Predictions of a model fitted to DFT for known or invented materials (not simulated directly):

InW$_{3}$O$_{9}$ [P6mm], O diffusion via vacancies, path: the easiest
functional: ML-r2SCAN+U on a learned potential's paths
migration energy barrier: 1.23 eV

Pd [Fm-3m], (111) surface
functional: ML-RPBE
DFT (RPBE) adsorption energy for S*: -1.46 eV

AuGaI$_{4}$ [I$\bar{4}$]
functional: ML-r2SCAN+rVV10
electron effective mass: 0.47 mₑ

Li2SiF6 [P-31m]
functional: ML-r2SCAN+rVV10, averaged at 300 K
direction-averaged hole mass: 8.1 mₑ

amorphous Sr62Si27Y11 oxide
functional: ML-DFT-r2SCAN
remark: a learned potential made the glass
predicted E$_{gap}$ (incl. tail states): 3.75 eV

NaPd$_{2}$Si$_{3}$O$_{8}$(OH) [P$\bar{1}$], H vacancy
functional: ML-DFT-HSE06
remark: further charges may be stable
donor level (+/0) above E$_{v}$: 0.01 eV

W$_{2}$ReC$_{3}$(11$\bar{2}$3) [R32]
functional: ML-DFT-r2SCAN
work function φ: 4.62 eV

Yb$_{2}$Rh$_{2}$Au$_{3}$ [C2/m]
functional: ML-DFT-r2SCAN
shear modulus: 38.7 GPa

Cd$_{0.625}$Zn$_{0.375}$Se/In$_{0.1875}$Al$_{0.125}$Ga$_{0.6875}$Sb (substrate: GaSb(001))
functional: ML-HSE06 + spin-orbit coupling
remark: this method failed a lab check
E$_{c}$(In$_{0.1875}$Al$_{0.125}$Ga$_{0.6875}$Sb) - E$_{c}$(Zn$_{0.375}$Cd$_{0.625}$Se): 0.55 eV

PdAlSn2 [P4/nmm], Sn and Al on each other's sites, charge: 0
functional: ML-DFT-r2SCAN
ΔE for site exchange of a nearby atom pair: 0.55 eV

Sn$_{3}$BaGa [C2/m], gallium–barium anti-site defect pair, charge: 0
functional: ML-DFT-r2SCAN
ΔE for site exchange of a nearby atom pair: 1.81 eV

Ca$_{3}$Gd$_{2}$O$_{6}$ [I4/mmm]
functional: ML-PBEsol+U
electronic contribution to the dielectric constant: 4.09

MgBaNi$_{4}$O$_{8}$ [C2/m]
functional: ML-r2SCAN+U
shear modulus: 60 GPa

Cu$_{2}$BeSnTe$_{4}$ [P2$_{1}$3], temperature: 300
functional: ML-r2SCAN+rVV10
direction-averaged phonon thermal conductivity of the isotopically pure crystal at room temperature from the Boltzmann transport equation with r2SCAN: 5.0 W/(m K)

Sr4Mg3Zn [P4/mmm]
functional: ML-DFT-r2SCAN
Drude plasma frequency: 4.29 eV

Mg$_{0.35}$Ti$_{0.28}$Sc$_{0.21}$Si$_{0.16}$O$_{1.545}$ glass
functional: an ML model of a learned potential
density (d): 3.51 g/cm^3

TaAlO$_{4}$ on a ML WS$_{2}$ substrate
functional: ML-r2SCAN with hybrid band edges
remark: a learned potential made the glass; this method failed a lab check
conduction band offset (barrier for electrons): 1.19 eV

amorphous SiO2/HfO2 with an oxide layer of V, at 3.6×10¹⁴ cations/cm²
functional: ML-DFT-r2SCAN
remark: a learned potential made the glass; this method failed a lab check; the HfO2 is largely crystalline
ΔV$_{th}$: -0.233 V

amorphous Ag26Te63Se11
functional: ML-r2SCAN+rVV10
remark: a learned potential made the glass
energy of formation: 0.04 eV per atom

C$_{12}$H$_{8}$Cl$_{2}$N$_{4}$Ni [Fdd2]
functional: ML-r2SCAN+rVV10
formation energy from the elements: -0.04 eV per atom

scandium orthoniobate [P2$_{1}$/c]
functional: ML-DFT-r2SCAN
high-frequency dielectric constant ε$_{∞}$ (r2SCAN): 5.41

WB(110)/V(110) interface
functional: ML-r2SCAN+rVV10
remark: this method failed a lab check
ideal work of separation (W$_{sep}$): 5.13 J/m2

Yb3Ge5 on ZnO(0001)
functional: ML-DFT-r2SCAN
areal energy density of the interface: -2.70 J/m2

Rb$_{2}$IF$_{7}$ [C2/c], at 300 K
functional: ML-DFT-r2SCAN
lattice thermal conductivity κ$_{pure}$ of isotopically pure material: 0.60 W/(m K)

amorphous Ge26Ga15Te59
functional: ML-DFT-r2SCAN
remark: a learned potential made the glass
static relative permittivity ε$_{r}$: 22.2

F-43m SiC(110) on F-43m ZnTe(110)
functional: ML-r2SCAN+rVV10
remark: this method failed a lab check
separation work: 1.20 J/m2

NH$_{4}$AuWSe$_{4}$(100) [I$\bar{4}$]
functional: ML-DFT-r2SCAN
E$_{vac}$ − E$_{VBM}$: 5.42 eV

Be$_{2}$CdS$_{3}$ [Cc], Cd vacancy, in the growth that favours it most
functional: ML-r2SCAN+rVV10 with HSE06 band edges
remark: further charges may be stable
formation energy for E$_{F}$ in the middle of the band gap: 0.87 eV

Y$_{3}$PuO$_{4}$Cl$_{4}$ [Pmm2]
functional: ML-DFT-r2SCAN
predicted bandgap energy: 0.82 eV

crystalline ReZr electrode on HfSiO$_{4}$
functional: ML-DFT-r2SCAN
remark: a learned potential made the glass; this method failed a lab check
effective work function: 3.91 eV

CrO2F2 [P-1]
functional: ML-r2SCAN+rVV10
formation energy from the elements: -2.00 eV per atom

Ti$_{0.56}$Si$_{0.44}$O$_{2}$ glass
functional: ML-r2SCAN+rVV10
remark: a learned potential made the glass
energy of formation: -3.12 eV per atom